Properties predicted by machine learning for known or invented materials (not simulated directly)

ML-DFT (r2SCAN) predicts that Ni₂Mg₂Ge (Immm, #71) has a reflectance trough wavelength of 444 nm. ML-DFT (r2SCAN) gives Ca₂La₃In₆Cu₇Si₂Ni₃ (Amm2, #38) an intensity reflection coefficient at 450 nm of 50.4 %. ML-r2SCAN+rVV10 predicts that CuGaGe2P4 (I-4) has a bulk modulus divided by modulus of rigidity of 1.52. ML-DFT (r2SCAN) predicts that Co₄La₃ (Immm, #71) has a smallest intraband plasma frequency of 0.97 eV. ML-DFT (r2SCAN) gives Bi₂Ni₂Th₂Ba₄O₁₅ (C2/m, #12) an energy separation between the two highest valence bands of 0.064 eV. ML-DFT (r2SCAN) gives HfSc₁₂AlFe₄Ge₃Ir₆ (I4mm, #107) an intensity reflection coefficient at 550 nm of 47.1 %. ML-DFT (r2SCAN) predicts that InPd₃ (R-3c, #167) has a bulk modulus of elasticity of 153 GPa. ML-r2SCAN+rVV10 predicts that Cu(001) on YTaO4(−111) (M′-fergusonite structure) (remark: this method failed a lab check) has a work of adhesion (lesser of the work of separation and twice the metal surface energy) of 0.89 J/m^2.